Estimates, from a fitted model

For each compound: ML-estimated static dielectric constant; ML-estimated band-gap energy [eV]; ML-estimated thermal conductivity κ [W/(m K)]
LaBrO₄ | 11, 5.1, 1.8
KGaS₂ | 9, 3.7, 2.8
FeNa₃Cl₃MoO₁₆ | 7.3, 2.7, 1.8
Ce₀.₉₇Ti₀.₀₃O₂ | 24, 3.2, 10
Pb₀.₄Sn₀.₈₂Se₀.₁₈Te₀.₆ | 90, 0.33, 1.3
CuMnTb₂S₆ | 17, 1.1, 1.5
SrHf₀.₈₂Ti₀.₁₈O₃ | 38, 4.3, 3.5
SrICl (#129) | 9, 5.8, 0.9
MgEu₂BaO₅ | 17, 3.3, 3.0
Ba2TbNbCe0.0166Ho0.0014O6.036 (I4/m) | 40, 3.8, 2.4
K3BP2O8 (P-1) | 6.0, 7.4, 1.6
TbK₃As₂O₈ | 10, 5.2, 1.9
Dy₂CuTe₂Mo₂Se₁₄ | 15, 1.0, 1.0
germanium monoxide | 14, 2.0, 6.4
CsNdSb2O7 | 15, 3.7, 1.9
NbCs₂B₃O₈ | 9, 4.0, 1.5
Ta₂S₅ | 20, 0.8, 3.0
ErCTaO₆ | 17, 4.5, 2.6
Sr2TaCoO6 (C2/m) | 20, 2.1, 3.3
ZrZnBi₂O₆ | 54, 2.9, 1.4
SnPr₂MgO₆ | 19, 4.7, 3.5
NiCr2O6 | 9, 1.1, 3.8
Li₀.₀₅Na₀.₉₅NO₃ (#167) | 6.7, 4.2, 2.0
LaCa₂SbO₆ | 18, 4.1, 2.5
TiGeTeO6 | 36, 3.5, 2.1
Ge0.9Bi0.1O2 | 13, 4.2, 5.5
Bi₀.₂₈Y₀.₇₂VO₄ (#141) | 18, 2.9, 3.7
Ba₂NbInPr₀.₀₀₁₈La₀.₀₃₄₂O₆.₀₅ | 30, 3.7, 3.4
Ba₃SrGe₄RuO₁₄ | 10, 2.5, 1.6
TlCd5I11 (C2/m) | 11, 2.9, 0.42
sodium trithiocarbonate | 8, 3.6, 1.6
cesium zinc trifluoride | 8, 7.7, 2.0